crystal	space group	case	method	remark	result
NiY8MgSi6O26	P3, no. 143	-	ML-r2SCAN	-	bulk modulus 140 GPa
Cu2CdSnTe2S2	Fmm2, no. 42	v_S^×, in the sulfur-rich limit	ML-r2SCAN+rVV10	-	defect formation energy 1.89 eV
amorphous Al76Ti13N7H4 (ρ = 2.509 g/cm³)	-	-	ML-r2SCAN+rVV10	a learned potential made the glass	Young's modulus 128 GPa
Ra2Y3Fe3NiF24	P-1	-	ML-r2SCAN+U	-	hole mass 26.9 m_e
SiRh5Al4	P4/mmm, no. 123	-	ML-r2SCAN	-	plasma frequency 4.49 eV
La2PrSb3Te9	P-42m	-	ML-HSE06+D3	4f levels left out	estimated band gap 0.20 eV
amorphous Y64N31O5 (ρ = 2.502 g/cm³)	-	-	ML-r2SCAN+rVV10	a learned potential made the glass	Young's modulus 89 GPa
Mg2Hg3TeS4	I-4m2, no. 119	-	ML-HSE06	-	electronic permittivity 6.56
LaTm2H2Ru5Rh	R3m, no. 160	-	ML-r2SCAN	4f levels left out	estimated band gap 0.00 eV
Ba2Hf3Sn3Au2	P2/m, no. 10	-	ML-r2SCAN	-	estimated band gap 0.00 eV
LiPdRhF6	P-31c	(0001) surface	ML-r2SCAN	-	ionization potential 7.03 eV
GaSiCP	Pmc21, no. 26	-	ML-r2SCAN	-	estimated band gap 1.33 eV
P63/mmc Hf2S(10-10) on Pn-3m Cu2O(111)	-	-	ML-r2SCAN+rVV10	this method failed a lab check	work of separation 3.00 J/m²
AuSiAs	C2/m, no. 12	(131)-oriented surface	ML-r2SCAN	-	work function 4.94 eV
SrCaTlSeCl3	P1	Cl migration by the interstitial mechanism, charge: -1, path: the easiest	ML-HSE06 on a learned potential's paths	-	migration barrier 0.30 eV
BiInS3	Pnma, no. 62	Mg_In, at the allowed chemical potentials that minimize its formation energy	ML-r2SCAN+rVV10 with HSE06 band edges	further charges may be stable	formation energy with Fermi level in mid gap 0.41 eV